Machine-learning estimates, not calculations

At the estimated r²SCAN+rVV10 level, P-3m1 BaMg2Sb2(0001) on P-3m1 CaZn2As2(10-11) shows an ideal work of separation of 0.8 J m⁻².
According to estimated r²SCAN+rVV10, P63mc CuI(11-20) on F-43m CdSe(110) has an ideal work of separation of 0.2 J m⁻².
According to estimated r²SCAN+rVV10, a P6/mmm LaCu2(10-11)/I-43d Cu15Si4(110) junction has an ideal work of separation of 2.7 J m⁻².
According to estimated r²SCAN+rVV10, a C2/m Nb6C5(11-1)/P6_3/mmc Tm(10-10) junction has an ideal work of separation of 3.8 J m⁻².
At the estimated r²SCAN+rVV10 level, an I-42m Cu2CdSnS4(001)/I4_1/a BaMoO4(001) junction shows an ideal work of separation of 0.5 J m⁻².
At the estimated r²SCAN+rVV10 level, a P6_3/mmc NiSb(0001)/P6/mmm SrPd5(10-10) junction shows an ideal work of separation of 3.6 J m⁻².
At the estimated r²SCAN+rVV10 level, a P6_3/mcm Y5Si3(10-10)/P6_3/mmc Ti(0001) junction shows an ideal work of separation of 3.3 J m⁻².
According to estimated r²SCAN+rVV10, Fm-3m Ag(111) on P6/mmm TaB2(0001) has an ideal work of separation of 3.1 J m⁻².
According to estimated r²SCAN+rVV10, a P-3m1 CaMg2Sb2(10-11)/P-3m1 SrMg2Sb2(10-11) junction has an ideal work of separation of 1.1 J m⁻².
According to estimated r²SCAN+rVV10, Fm-3m Cu(100) on P4/nmm BiOI(001) (remark: this method failed a lab check: work of separation) has an ideal work of separation of 0.6 J m⁻².
At the estimated r²SCAN+rVV10 level, a P4/mmm FePt(100)/P-3m1 Cs2PtC2(10-10) junction (remark: this method failed a lab check: work of separation) shows an ideal work of separation of 0.6 J m⁻².
At the estimated r²SCAN+rVV10 level, Pm-3n Nb3Ge(111) on I4/mmm TiAl3(101) shows an ideal work of separation of 3.8 J m⁻².
According to estimated r²SCAN+rVV10, a Pmmn Cu3Ge(001)/Pnna GeAsSe(001) junction (remark: this method failed a lab check: work of separation) has an ideal work of separation of 0.6 J m⁻².
At the estimated r²SCAN+rVV10 level, an I-42m Cu2CdSnTe4(101)/R-3 BiI3(01-12) junction shows an ideal work of separation of 0.4 J m⁻².
According to estimated r²SCAN+rVV10, Pm-3m Pd3Sn(110) on Pnma Sr3SiO(100) (remark: this method failed a lab check: work of separation) has an ideal work of separation of 2.3 J m⁻².
At the estimated r²SCAN+rVV10 level, a Pnma Ir2Si(100)/P-3m1 La2O2S(01-11) junction (remark: this method failed a lab check: work of separation) shows an ideal work of separation of 1.9 J m⁻².